Estimates for ideal, clean interfaces

Within ML-estimated r2SCAN+rVV10, YMg(100) on SnO(001) (remark: this method failed a lab check: work of separation) is found to have a work of separation of 1 J/m².

Within ML-estimated r2SCAN+rVV10, LaN(100) on BaZrO3(110) is found to have a work of separation of 0.7 J/m².

Ta(100) on CuAu(001) was studied in ML-estimated r2SCAN+rVV10, where its work of separation equals 4.3 J/m².

Within ML-estimated r2SCAN+rVV10, Rh(100) on BaTe3(100) (remark: this method failed a lab check: work of separation) is found to have a work of separation of 2.7 J/m².

Within ML-estimated r2SCAN+rVV10, Pd(110) on TmTl(110) is found to have a work of separation of 3.9 J/m².

Within ML-estimated r2SCAN+rVV10, PtCoO2(0001) on Ti3Al(0001) is found to have a work of separation of 7.9 J/m².

Within ML-estimated r2SCAN+rVV10, tetragonal PbTiO3(100) on KLuS2(10-14) is found to have a work of separation of 1.6 J/m².

Au(110) on MgAg(111) was studied in ML-estimated r2SCAN+rVV10, where its work of separation equals 3.1 J/m².

Within ML-estimated r2SCAN+rVV10, FePt(001) on Cu3VSe4(110) (remark: this method failed a lab check: work of separation) is found to have a work of separation of 2.3 J/m².

Within ML-estimated r2SCAN+rVV10, NiAs(10-11) on Pd4Se(100) is found to have a work of separation of 3.1 J/m².

Within ML-estimated r2SCAN+rVV10, NbIr3(100) on CaF2(110) (remark: this method failed a lab check: work of separation) is found to have a work of separation of 1.1 J/m².

hexagonal BN(0001) on NaO(10-10) was studied in ML-estimated r2SCAN+rVV10, where its work of separation equals 0.5 J/m².

Within ML-estimated r2SCAN+rVV10, Fe3Al(111) on hexagonal CdS(0001)B (remark: this method failed a lab check: work of separation) is found to have a work of separation of 2.2 J/m².

Mn2Au(110) on Co2B(110) was studied in ML-estimated r2SCAN+rVV10, where its work of separation equals 3.4 J/m².

Within ML-estimated r2SCAN+rVV10, the Al(111)/YTaO4(−111) interface (remark: this method failed a lab check: a work of adhesion's change between two substrates) is found to have a work of separation of 0.9 J/m².

TaN(10-11) [P-6m2] on SrTa2O6(100) was studied in ML-estimated r2SCAN+rVV10 (remark: this method failed a lab check: work of separation), where its work of separation equals 2.4 J/m².

Within ML-estimated r2SCAN+rVV10, BiTi8O7(010) on RbDyS2(10-14) (remark: this method failed a lab check: work of separation) is found to have a work of separation of 1.1 J/m².

Pm-3m ErMg(110) on I41/a CaWO4(001) was studied in ML-estimated r2SCAN+rVV10 (remark: this method failed a lab check: work of separation), where its work of separation equals 1.5 J/m².

TaNi3(001) on tetragonal GeO2(101) was studied in ML-estimated r2SCAN+rVV10 (remark: this method failed a lab check: work of separation), where its work of separation equals 2.6 J/m².

Within ML-estimated r2SCAN+rVV10, BaAg2(011) on HfH2(101) is found to have a work of separation of 1.1 J/m².

HfN(100) on HoTe(100) was studied in ML-estimated r2SCAN+rVV10, where its work of separation equals 1.3 J/m².

ZrH2(101) on PdHg(111) was studied in ML-estimated r2SCAN+rVV10, where its work of separation equals 2.3 J/m².

Within ML-estimated r2SCAN+rVV10, HfTe2(0001) on YB4(100) is found to have a work of separation of 1.1 J/m².

the Pb(111)/WSi2(101) interface was studied in ML-estimated r2SCAN+rVV10 (remark: this method has passed no lab check, and failed one on pairs that react), where its work of separation equals 1.4 J/m².

IrGe4(0001) on V3Sn(111) was studied in ML-estimated r2SCAN+rVV10, where its work of separation equals 3.8 J/m².

Within ML-estimated r2SCAN+rVV10, Fm-3m Cu(111) on I-42d SiO2(001) (remark: this method failed a lab check: work of separation) is found to have a work of separation of 1.4 J/m².

Ir(110) on Pa(110) was studied in ML-estimated r2SCAN+rVV10, where its work of separation equals 6.6 J/m².

RbSmO2(0001) on SbI3(0001) was studied in ML-estimated r2SCAN+rVV10, where its work of separation equals 0.3 J/m².

Mo5Si3(101) on AlN(11-20) was studied in ML-estimated r2SCAN+rVV10 (remark: this method failed a lab check: work of separation), where its work of separation equals 2.7 J/m².

Ni(100) on ThS2(001) was studied in ML-estimated r2SCAN+rVV10 (remark: this method failed a lab check: work of separation), where its work of separation equals 2.4 J/m².

Within ML-estimated r2SCAN+rVV10, P6/mmm AlB2(10-11) on Fm-3m ThGe(100) is found to have a work of separation of 2.3 J/m².

Zr5Al3C(10-11) on CuAl2(211) was studied in ML-estimated r2SCAN+rVV10, where its work of separation equals 3.4 J/m².